Values estimated by a neural network for real and hypothetical materials (not simulated directly):

When FeLiTe₂ (space group No. 122) is calculated with ML-HSE06, the electronic permittivity is 7.30.
We ran ML-HSE06 with spin–orbit coupling on GaₓAl₁₋ₓN (x = 0.3125)/CdₓZn₁₋ₓO (x = 0.125), coherently strained to (0001)-oriented Al₀.₁₈₇₅Ga₀.₈₁₂₅N (remark: this method failed a lab check) and found that its electron barrier from the first layer into the second is -1.47 eV.
When Ge₃TeSe₂ (space group No. 12) is calculated with ML-GW (G0W0@HSE06), the estimated band gap is 0.39 eV.
We ran ML-BEEF-vdW, on RPBE's structures on Ni₇Ir (111) (space group No. 225) and found that its adsorption energy of O by BEEF-vdW is 0.10 eV.
When a stack of two InTeI monolayers is calculated with ML-r2SCAN+rVV10 (remark: this method failed a lab check), the work of separation is 0.197 J/m².
When amorphous Sn62Zn25Ge13 oxide is calculated with ML-r2SCAN+rVV10 (remark: a learned potential made the glass), the density is 6.15 g/cm³.
We ran ML-r2SCAN+rVV10 on amorphous Mo44As20Se36 (remark: a learned potential made the glass) and found that its density is 6.61 g/cm³.
We ran ML-HSE06 on Ni₁₀V₃Mn₃O₃₀ (space group No. 191) and found that its estimated band gap is 0.82 eV.
We ran ML-r2SCAN+rVV10 on the interface between strontium(111) and yttrium fluoride (111) (β-YF3 structure) (remark: this method failed a lab check) and found that its work of separation is 0.76 J/m².
When Cu₃La₃Sb₄ (space group No. 220) is calculated with ML-r2SCAN, the electronic permittivity by r2SCAN is 22.8.
When AuNa₂KO₂ (space group No. 58) is calculated with ML-r2SCAN, the hole mass is 11.2 m_e.
We ran ML-PBEsol on AlTiN₂ (101̄1) (space group No. 166) and found that its surface energy is 2.26 J/m².
When glassy In–Se (24 at.% In and 76 at.% Se) is calculated with ML-r2SCAN+rVV10 (remark: a learned potential made the glass), the density is 5.05 g/cm³.
We ran ML-HSE06 with spin–orbit coupling on GaAs/Hg0.25Mg0.75Se on GaAs(001) (remark: this method failed a lab check) and found that its hole barrier from the first layer into the second is 1.04 eV.
When strontium zirconate/yttrium indium oxide, coherently strained to (001)-oriented SrHf₀.₂₅Ti₀.₇₅O₃ is calculated with an ML model of a dielectric-dependent hybrid with spin–orbit coupling (remark: this method failed a lab check), the electron barrier from the first layer into the second is -0.32 eV.
We ran ML-HSE06 on F substituting for S (F_S) in ruthenium(IV) sulfide (space group No. 205) (remark: further charges may be stable) and found that its transition level above valence band (+1/0) is 1.10 eV.
When amorphous Pb52W28Te20 oxide is calculated with ML-r2SCAN with HSE06's shift (remark: a learned potential made the glass; this method failed a lab check), the estimated Tauc gap is 3.62 eV.
When Cu₃Ca₃Ge₂Te₂Se₈ (space group No. 123) is calculated with ML-HSEsol, the estimated band gap is 0.00 eV.
When a trigonal hafnium ditelluride (0001)/wurtz-stannite AgCd₂GaS₄(010) Schottky contact is calculated with ML-r2SCAN+rVV10 with HSE06 band edges (remark: this method failed a lab check), the electron barrier is 0.82 eV.
When glassy Si-Sc-Al-O-N (cation ratio Si:Sc:Al = 71:15:14, N/(N+O) = 0.34) is calculated with ML-r2SCAN (remark: a learned potential made the glass), the formation energy is -2.34 eV/atom.
We ran ML-r2SCAN with HSE06 band edges on MoN on ZnO(0001) (remark: this method failed a lab check) and found that its electron barrier is -0.41 eV.
When a hexagonal nickel antimonide (101̄0)/orthorhombic bismuth sulfide (100) Schottky contact is calculated with ML-r2SCAN+rVV10 with HSE06 band edges (remark: this method failed a lab check), the electron barrier is 0.02 eV.
We ran ML-r2SCAN on a neutral Y vacancy (V_Y) in Zn₄HfY₃ (space group No. 123) (yttrium-rich environment) and found that its defect formation energy is 2.23 eV.
When Fe₄CaBaSe₈ (001) (space group No. 99) is calculated with ML-r2SCAN+U, the surface energy is 0.28 J/m².